Estimates, from a fitted model

# ML-estimated volume per atom V₀ [Å³]; ML-estimated highest phonon frequency ω_max [cm⁻¹]
MgSbHo, 25.1 242
NaLiGa2H10C2, 11.11 2400
H2PbC0.96Ag0.04SO3F, 12.57 2977
RbNaCuSi4Se10, 26.5 505
Ca3GaSbO3, 18.49 629
CaAs2CrO7, 12.80 959
intermetallic Ni3Ru, 11.63 260
HgH6C5I2N2Cl1.9O0.1, 16.60 3082
SAs2, 25.0 357
scandium gallium cobalt telluride Sc0.02Ga0.98Co3Te2, 17.59 291
barium aluminum tin oxide Ba5Al2SnO10, 16.00 773
strontium holmium cobalt oxide SrHo2CoO5, 13.05 725
potassium cobalt oxide K5CoO4, 20.0 614
intermetallic Rb2Bi3, 41.9 134
Rb3DyV2O8, 17.62 929
gallium bismuth chloride GaBiCl6, 28.9 378